Machine-learning estimates, not calculations

Q: What does surrogate HSE06 give for Nb in place of one Hf atom paired with W on the Hf site in monoclinic HfO2 (space group P21/c) (remark: shallow levels aren't counted)?
A: The 0/-1 ionization level above the VBM is 4.49 eV.